1. bilayer Pt2SbTe2: ML-r2SCAN+rVV10 (remark: this method failed a lab check) work of separation W$_{sep}$ 0.559 J m-2
2. BL Hf$_{2}$SnSe$_{6}$: ML-r2SCAN+rVV10 (remark: this method failed a lab check) work of separation W$_{sep}$ 0.283 J m-2
3. BL GeBi$_{2}$Se$_{4}$: ML-r2SCAN+rVV10 (remark: this method failed a lab check) work of separation W$_{sep}$ 0.302 J m-2
4. BL SrHCl: ML-r2SCAN+rVV10 (remark: this method failed a lab check) work of separation W$_{sep}$ 0.374 J m-2
5. BL CdPSe$_{3}$: ML-r2SCAN+rVV10 (remark: this method failed a lab check) work of separation W$_{sep}$ 0.249 J m-2
6. BL PTe$_{3}$: ML-r2SCAN+rVV10 (remark: this method failed a lab check) work of separation W$_{sep}$ 0.348 J m-2
7. bilayer SnAsS3: ML-r2SCAN+rVV10 (remark: this method failed a lab check) work of separation W$_{sep}$ 0.294 J m-2
8. BL SrHI: ML-r2SCAN+rVV10 (remark: this method failed a lab check) work of separation W$_{sep}$ 0.251 J m-2
9. BL LiIO$_{2}$: ML-r2SCAN+rVV10 (remark: this method failed a lab check) work of separation W$_{sep}$ 0.415 J m-2
10. bilayer PdS2: ML-r2SCAN+rVV10 (remark: this method failed a lab check) work of separation W$_{sep}$ 0.400 J m-2
11. BL MnS: ML-r2SCAN+rVV10 (remark: this method failed a lab check) work of separation W$_{sep}$ 0.381 J m-2
12. BL YCI: ML-r2SCAN+rVV10 (remark: this method failed a lab check) work of separation W$_{sep}$ 0.238 J m-2